Surrogate-model predictions

* C54 TiSi$_2$ (Fddd), F–vacancy pair moving on the Si sublattice: ML-predicted r²SCAN migration barrier 1.19 eV
* monoclinic HfO2 (P21/c), vacancy of O next to interstitial Fe: ML-estimated HSE (remark: shallow levels aren't counted) transition level above valence band (+2/+1) 3.64 eV
* zinc-blende CdTe (F-43m), F on Te's site next to interstitial F: estimated HSE binding energy (positive if they attract) (F_Te(+1) + F_i(-1) → F_Te–F_i(0)) 0.99 eV
* fluorite CaF$_2$, complex formed by a Lu-on-Ca substitution and a H interstitial defect: ML-HSE binding energy (positive if they attract) (Lu_Ca(+1) + H_i(-1) → Lu_Ca–H_i(0)) 1.06 eV
* diamond (C), complex formed by a substitutional Ge dopant and a vacancy: ML-estimated HSE (remark: shallow levels aren't counted) transition level above valence band (-1/-2) 3.04 eV
* sapphire (Al$_2$O$_3$), complex formed by a Zn-on-Al substitution and a N interstitial defect: estimated HSE binding energy (positive if they attract) (between neutral defects) 2.55 eV
* m-ZrO$_2$, complex formed by a Ti-on-Zr substitution and a Zn-on-Zr substitution: surrogate HSE binding energy (positive if they attract) (Fermi level at mid-gap) 0.27 eV
* diamond cubic Si (Fd$\bar{3}$m), complex formed by a substitutional Pd dopant and a substitutional Pd dopant: ML-estimated HSE (remark: shallow levels aren't counted) transition level above valence band (-1/-2) 1.06 eV
* rutile TiO2 (P42/mnm), Na on Ti's site next to interstitial Ni: ML-predicted HSE binding energy (positive if they attract) (between neutral defects) 3.95 eV
* ZnSe (F-43m), Fe migration by the interstitial mechanism, zinc-blende, charge 0: ML-HSE migration barrier 0.54 eV
* β-Si$_3$N$_4$, complex formed by a Na-on-Si substitution and an O-on-N substitution: estimated HSE binding energy (positive if they attract) (Fermi level at mid-gap) 3.64 eV
* wurtzite AlN, complex formed by an As-on-N substitution and a Zr-on-Al substitution: ML-predicted HSE binding energy (positive if they attract) (As_N(+1) + Zr_Al(+1) → As_N–Zr_Al(+2)) -0.38 eV
* Si2N2O (Cmc21), Si on O's site next to a vacancy of N: ML-HSE (remark: shallow levels aren't counted) transition level above valence band (+2/+1) 0.76 eV
* MgO (Fm-3m), As migration by the vacancy mechanism, rock-salt, on O's site, paired with a vacancy of O, charge +1: surrogate r²SCAN migration barrier 3.35 eV
* wurtzite GaN (P6$_3$mc), diffusion of interstitial Mn, +1 charge state: surrogate r²SCAN migration barrier 1.02 eV
* ceria (CeO$_2$), complex formed by a K interstitial defect and a Mn interstitial defect: surrogate HSE binding energy (positive if they attract) (K_i(+1) + Mn_i(+5) → K_i–Mn_i(+6)) -0.34 eV
* 4H-SiC, complex formed by a B-on-Si substitution and a N interstitial defect: ML-estimated HSE binding energy (positive if they attract) (B_Si(-1) + N_i(+1) → B_Si–N_i(0)) 2.27 eV
* bixbyite In$_2$O$_3$ (Ia$\bar{3}$), diffusion of interstitial Cr, +2 charge state: ML-predicted r²SCAN migration barrier 1.1 eV
* wurtzite BeO, complex formed by an As-on-O substitution and a C-on-Be substitution: ML-HSE (remark: shallow levels aren't counted) transition level above valence band (+3/+2) 1.11 eV
* zinc-blende InP (F$\bar{4}$3m), complex formed by a Ga-on-P substitution and a P-on-In antisite: ML-HSE binding energy (positive if they attract) (between neutral defects) 2.5 eV
* hexagonal La$_2$O$_3$, complex formed by a Mg-on-La substitution and a Sr-on-La substitution: surrogate HSE binding energy (positive if they attract) (Fermi level at the conduction band's bottom) 0.03 eV
* 2H-WSe$_2$ (P6$_3$/mmc), complex formed by a H interstitial defect and a Li interstitial defect: ML-HSE binding energy (positive if they attract) (Fermi level at the conduction band's bottom) 0.28 eV
* alpha-quartz GeO$_2$ (P3$_1$21), complex formed by a Cl-on-O substitution and a vacancy on the O sublattice: surrogate HSE (remark: shallow levels aren't counted) transition level above valence band (+3/+1) 1.94 eV
* cuprite Cu$_2$O (Pn$\bar{3}$m), diffusion of interstitial C, +2 charge state: ML-predicted r²SCAN migration barrier 1.11 eV
* rhombohedral TaLiO$_3$ (R3c), diffusion of interstitial As, -1 charge state: estimated r²SCAN migration barrier 0.73 eV
* ZrSiO$_4$ (I4$_1$/amd), complex formed by a Mg-on-Zr substitution and a vacancy on the Si sublattice: estimated HSE (remark: shallow levels aren't counted) transition level above valence band (+1/0) 0.41 eV
* zinc-blende BN (F$\bar{4}$3m), diffusion of interstitial Ge, neutral: ML-predicted HSE migration barrier 1.84 eV
* Ge-I, complex formed by a substitutional S dopant and a C interstitial defect: ML-predicted HSE binding energy (positive if they attract) (Fermi level at mid-gap) 2.07 eV
* zinc-blende GaSb (F$\bar{4}$3m), diffusion of interstitial Ru, +1 charge state: estimated r²SCAN migration barrier 0.74 eV
* HfSiO4 (I41/amd), Te migration by the vacancy mechanism, zircon-type, on O's site, paired with a vacancy of O, charge 0: ML-predicted HSE migration barrier 4.49 eV
* CuAu-I ordered GaInAs$_2$ (P$\bar{4}$m2), complex formed by a La-on-Ga substitution and a La-on-Ga substitution, an ordered alloy: estimated HSE binding energy (positive if they attract) (Fermi level at the valence band's top) -0.13 eV
* zinc-blende SiGe (F-43m), vacancy of Ge next to interstitial vanadium (V, which isn't a vacancy), an ordered alloy: surrogate HSE binding energy (positive if they attract) (v_Ge(0) + vanadium_i(+1) → v_Ge–vanadium_i(+1)) 2.22 eV